Estimates for ideal, clean interfaces

ML-estimated r2SCAN+rVV10 run on tetragonal Sn(100)/trigonal Ni2In3(0001) finished: ideal work of separation (W_sep) = 1.5 J m-2
ML-estimated r2SCAN+rVV10 run on rhombohedral RbTmS2(10-11)/tetragonal K2PtCl4(111) finished: ideal work of separation (W_sep) = 0.5 J m-2
ML-estimated r2SCAN+rVV10 run on hexagonal NiSb(10-11)/trigonal PtSe2(0001) finished: ideal work of separation (W_sep) = 1.1 J m-2
ML-estimated r2SCAN+rVV10 run on fcc Au(100)/orthorhombic SrNbO3(101) finished: ideal work of separation (W_sep) = 2 J m-2
ML-estimated r2SCAN+rVV10 run on cubic NiAl(110)/orthorhombic RuSb2(110) (remark: this method failed a lab check: work of separation) finished: ideal work of separation (W_sep) = 1.3 J m-2
ML-estimated r2SCAN+rVV10 run on face-centered cubic Ni(100)/anti-ThCr2Si2-type La2BiO2(103) finished: ideal work of separation (W_sep) = 1.9 J m-2
ML-estimated r2SCAN+rVV10 run on cubic FeNi3(111)/hexagonal Ru(0001) finished: ideal work of separation (W_sep) = 4.8 J m-2
ML-estimated r2SCAN+rVV10 run on trigonal CaMg2Sb2(0001)/rock-salt KH(110) finished: ideal work of separation (W_sep) = 0.8 J m-2
ML-estimated r2SCAN+rVV10 run on α-V3S(100)/rock-salt InTe(110) finished: ideal work of separation (W_sep) = 2.1 J m-2
ML-estimated r2SCAN+rVV10 run on orthorhombic perovskite-structured NaTaO3(001) covered by In(101) (remark: this method failed a lab check: a work of adhesion's change between two substrates) finished: separation work = 0.5 J m-2
ML-estimated r2SCAN+rVV10 run on I4/mmm In(001) on P63/mmc Zn(0001) finished: ideal work of separation (W_sep) = 1 J m-2
ML-estimated r2SCAN+rVV10 run on Pm-3m RuAl(110) on Pm-3m PaIr3(100) finished: ideal work of separation (W_sep) = 4.8 J m-2